Within ML-r²SCAN, monoclinic Mg$_{2}$TaN$_{3}$ (magnesium tantalum nitride) in C2/c is found to have an electron effective mass of 0.67 m_e. Ta$_{63}$Mo$_{37}$ glass was studied in ML-r²SCAN (remark: a learned potential made the glass; the modulus is about 15% above a fully relaxed glass's), where its tensile modulus equals 150 GPa. monoclinic B$_{6}$SrTe$_{10}$ in C2 was studied in ML-r²SCAN+rVV10, where its bulk modulus B equals 25.0 GPa. Within ML-r²SCAN, cubic Y$_{6}$Mg$_{23}$Ru intermetallic in Fm$\bar{3}$m is found to have a shear elastic modulus of 23.0 GPa. Within ML-r²SCAN, K4Rb6SnS2O12 in C2 is found to have a bulk modulus B of 28.0 GPa. Within ML-r²SCAN, cubic Ta$_{6}$V$_{2}$Re$_{4}$Os$_{3}$O in Fm$\bar{3}$m is found to have an unscreened plasma frequency of 3.06 eV. monolayer WSi$_{2}$N$_{4}$ on a Pb(111) electrode was studied in ML-r²SCAN+rVV10, where its W$_{ad}$ (unrelaxed) equals 0.31 J m-2. Within ML-r²SCAN+rVV10 with HSE06 band edges, P42/mnm MgF2(100) on Pnma MoO3(100) is found to have a valence band offset of the film with respect to the substrate of -1.38 eV. La4SiAs4N2 in Pmmm was studied in ML-HSE, where its predicted bandgap equals 0.00 eV. orthorhombic ordered InAu$_{2}$Sn$_{0.5}$Ge$_{1.5}$ in Fmmm was studied in ML-r²SCAN, where its bulk modulus B equals 80 GPa. Within ML-HSE, Al4SiSb2Po in I-42m is found to have a predicted bandgap of 1.40 eV. Within ML-HSE, rhombohedral Sb$_{4}$N$_{3}$ in R$\bar{3}$m is found to have a predicted bandgap of 0.00 eV.